Output of a DFT surrogate (not first-principles results)

Calculations on BaTiO3(010) [Amm2] covered by Nb3Te(110) [Pm-3n] with ML-r2SCAN+rVV10 (remark: this method failed a lab check) yield a separation work of 2.33 J/m^2.
With ML-r2SCAN+rVV10, we obtain for Pm-3m LaCd(100) on P42/mnm TiO2(101), fit 2 (remark: this method failed a lab check) a separation work of 2.51 J/m^2.
Calculations on Rb3Sb(10-11) [P6_3/mmc] covered by PdSi(101) [Pnma] with ML-r2SCAN+rVV10 (remark: this method failed a lab check) yield a separation work of 1.03 J/m^2.
Calculations on P4/mbm V3B2(100) on P63/mmc Mg(0001) with ML-r2SCAN+rVV10 (remark: this method failed a lab check) yield a separation work of 2.72 J/m^2.
Calculations on Pm-3m BaZrO3(100) on Fd-3m CdGa2O4(100), fit 2 with ML-r2SCAN+rVV10 (remark: this method failed a lab check) yield a separation work of 1.84 J/m^2.
Calculations on P-4m2 InGaP2(100) [zincblende (110)] on P6222 CrSi2(10-10) with ML-r2SCAN+rVV10 (remark: this method failed a lab check) yield a separation work of 2.05 J/m^2.
Calculations on P21/c SrBiO3(011) on Fm-3m NaI(100) with ML-r2SCAN+rVV10 (remark: this method failed a lab check) yield a separation work of 0.50 J/m^2.
Calculations on P-3m1 La2O3(0001) on I-42m Ag2CaGeS4(110) with ML-r2SCAN+rVV10 (remark: this method failed a lab check) yield a separation work of 0.83 J/m^2.